Sr2AlSiP (P2_1/m, monoclinic), Si-on-Al antisite defect; ML-r2SCAN+rVV10 with HSE06 band edges (remark: further charges may be stable); (+/0) CTL above the VBM 0.60 eV
K5AuAs2 (P63/mmc), Ba on Au's site; ML-HSE (remark: further charges may be stable); (+/0) CTL above the VBM 0.99 eV
manganese cadmium sulfide Mn12Cd3S16 (Cmcm, orthorhombic), S self-interstitial; ML-HSE (remark: further charges may be stable); (+/0) CTL above the VBM 0.31 eV
gallium tantalate (P2/c, monoclinic), vanadium substitutional on Ta; ML-r2SCAN with HSE06 band edges (remark: further charges may be stable); (+/0) CTL above the VBM 1.02 eV
BPS4 (I222), Ge on B's site; ML-r2SCAN+rVV10 with HSE06 band edges (remark: further charges may be stable); (+/0) CTL above the VBM 1.71 eV
Rb3BP2 (C2/c, monoclinic), P self-interstitial; ML-HSE (remark: further charges may be stable); (+/0) CTL above the VBM 0.33 eV
Mg3Si2Ge4O15 (C2/c, monoclinic), Fe substitutional on Ge; ML-HSE (remark: further charges may be stable); (+/0) CTL above the VBM 0.76 eV
GaAlN2 (P3m1), Si on Al's site; ML-DD-RSH-CAM (remark: further charges may be stable); (+/0) CTL above the VBM 4.89 eV